# Output of a DFT surrogate for real and hypothetical materials (not first-principles results)

Task: estimate the ML-r²SCAN result for V2CaRuO6 (R3) (at 300 K).
Answer: isotopically pure lattice thermal conductivity 9 W/m-K

Q: What does ML-r2SCAN+rVV10 give for RbNaAgBi (P21/m)?
A: The average lattice thermal conductivity κ$_L$ at room temperature without isotope scattering (Boltzmann transport equation, r2SCAN) is 0.7 W/m-K.

Task: estimate the ML-r2SCAN+rVV10 result for AgThNaAs$_2$ (P3m1, trigonal) (at 300 K).
Answer: isotopically pure lattice thermal conductivity 2.0 W/m-K

Task: estimate the ML-r²SCAN result for TbGeSe$_3$ (R$\bar{3}$, rhombohedral) (at 300 K).
Answer: isotopically pure lattice thermal conductivity 3.2 W/m-K

Q: What does ML-r2SCAN+rVV10 give for Al$_2$RaO$_4$ (Fd$\bar{3}$m, cubic)?
A: The average lattice thermal conductivity κ$_L$ at room temperature without isotope scattering (Boltzmann transport equation, r2SCAN) is 2.9 W/m-K.

Task: estimate the ML-r²SCAN result for Ce4Si2O7S3 (I41/amd) (at 300 K).
Answer: isotopically pure lattice thermal conductivity 1.7 W/m-K

Task: estimate the ML-r²SCAN result for Lu$_5$YN$_6$ (C2/m, monoclinic) (at 300 K).
Answer: isotopically pure lattice thermal conductivity 13 W/m-K

Q: What does ML-r²SCAN give for VBiBaO$_5$ (P$\bar{1}$, triclinic) (at 300 K)?
A: The isotopically pure lattice thermal conductivity is 1.9 W/m-K.

Task: estimate the ML-r²SCAN result for Sr$_2$Si (distrontium silicide) (R$\bar{3}$, rhombohedral) (at 300 K).
Answer: isotopically pure lattice thermal conductivity 2.0 W/m-K

Q: What does ML-r²SCAN give for PaY$_2$Na$_2$S$_6$ (C2/m, monoclinic)?
A: The average lattice thermal conductivity κ$_L$ at room temperature without isotope scattering (Boltzmann transport equation, r2SCAN) is 2.5 W/m-K.

Task: estimate the ML-r²SCAN result for BiPaCl8 (Pnma) (temperature: 300).
Answer: average lattice thermal conductivity κ$_L$ at room temperature without isotope scattering (Boltzmann transport equation, r2SCAN) 0.4 W/m-K

Q: What does ML-r²SCAN give for MoCu$_4$MgBaS$_7$ (P2/c, monoclinic)?
A: The average lattice thermal conductivity κ$_L$ at room temperature without isotope scattering (Boltzmann transport equation, r2SCAN) is 0.8 W/m-K.

Q: What does ML-r²SCAN give for Bi$_8$NaKSe$_{13}$ (I4$_1$/a, tetragonal) (temperature: 300)?
A: The average lattice thermal conductivity κ$_L$ at room temperature without isotope scattering (Boltzmann transport equation, r2SCAN) is 0.5 W/m-K.

Task: estimate the ML-r2SCAN+U result for Cr$_2$CuBa$_2$F$_{14}$ (C2/c, monoclinic) (at 300 K).
Answer: isotopically pure lattice thermal conductivity 1.2 W/m-K

Q: What does ML-r²SCAN give for Ca2GdTaO6 (Immm) (at 300 K)?
A: The isotopically pure lattice thermal conductivity is 2.7 W/m-K.

Task: estimate the ML-r²SCAN result for K10Nb2Sn2S3O22 (P-3m1).
Answer: average lattice thermal conductivity κ$_L$ at room temperature without isotope scattering (Boltzmann transport equation, r2SCAN) 0.8 W/m-K

Q: What does ML-r²SCAN give for PdNa$_3$H$_5$ (P4/mbm, tetragonal)?
A: The average lattice thermal conductivity κ$_L$ at room temperature without isotope scattering (Boltzmann transport equation, r2SCAN) is 1.7 W/m-K.

Task: estimate the ML-r²SCAN result for ZnGeNb$_2$O$_8$ (Cmmm, orthorhombic) (temperature: 300).
Answer: average lattice thermal conductivity κ$_L$ at room temperature without isotope scattering (Boltzmann transport equation, r2SCAN) 6 W/m-K

Task: estimate the ML-r2SCAN+U result for MgCoAl4O8 (Pc) (at 300 K).
Answer: isotopically pure lattice thermal conductivity 21 W/m-K

Task: estimate the ML-r²SCAN result for LiSbSeO$_6$ (R3, rhombohedral).
Answer: average lattice thermal conductivity κ$_L$ at room temperature without isotope scattering (Boltzmann transport equation, r2SCAN) 15 W/m-K

Task: estimate the ML-r²SCAN result for NiRh$_2$O$_4$ (nickel rhodite) (I4$_1$/amd, tetragonal) (at 300 K).
Answer: isotopically pure lattice thermal conductivity 31 W/m-K

Q: What does ML-r²SCAN give for B3As2N (I-4m2) (temperature: 300)?
A: The average lattice thermal conductivity κ$_L$ at room temperature without isotope scattering (Boltzmann transport equation, r2SCAN) is 190 W/m-K.

Q: What does ML-r²SCAN give for Cd$_2$OSe (Cmc2$_1$, orthorhombic) (at 300 K)?
A: The isotopically pure lattice thermal conductivity is 1.7 W/m-K.

Task: estimate the ML-r2SCAN+rVV10 result for Ag$_3$Ho$_2$RbTe$_5$ (Cmcm, orthorhombic) (at 300 K).
Answer: isotopically pure lattice thermal conductivity 0.7 W/m-K

Q: What does ML-r2SCAN+rVV10 give for BiKTe$_2$ (R$\bar{3}$m, rhombohedral) (at 300 K)?
A: The isotopically pure lattice thermal conductivity is 1.5 W/m-K.

Task: estimate the ML-r2SCAN+rVV10 result for K$_3$H$_{16}$C$_{25}$BrO$_{14}$ (P$\bar{1}$, triclinic) (at 300 K).
Answer: isotopically pure lattice thermal conductivity 0.8 W/m-K

Q: What does ML-r²SCAN give for MgZn2O3 (Cc)?
A: The average lattice thermal conductivity κ$_L$ at room temperature without isotope scattering (Boltzmann transport equation, r2SCAN) is 28 W/m-K.

Q: What does ML-r²SCAN give for GaLi$_3$P$_2$ (Ibam, orthorhombic) (temperature: 300)?
A: The average lattice thermal conductivity κ$_L$ at room temperature without isotope scattering (Boltzmann transport equation, r2SCAN) is 2.5 W/m-K.

Q: What does ML-r2SCAN+rVV10 give for Sn$_2$Mn$_3$Sb$_4$Te$_{12}$ (I$\bar{4}$2m, tetragonal)?
A: The average lattice thermal conductivity κ$_L$ at room temperature without isotope scattering (Boltzmann transport equation, r2SCAN) is 0.7 W/m-K.

Q: What does ML-r2SCAN+U give for CrPrF$_6$ (Cc, monoclinic) (at 300 K)?
A: The isotopically pure lattice thermal conductivity is 1.7 W/m-K.

Task: estimate the ML-r²SCAN result for Rb2Al10Ge2As2O23 (P21/m) (temperature: 300).
Answer: average lattice thermal conductivity κ$_L$ at room temperature without isotope scattering (Boltzmann transport equation, r2SCAN) 7 W/m-K

Task: estimate the ML-r²SCAN result for RuInSr$_2$O$_6$ (Fm$\bar{3}$m, cubic) (at 300 K).
Answer: isotopically pure lattice thermal conductivity 4 W/m-K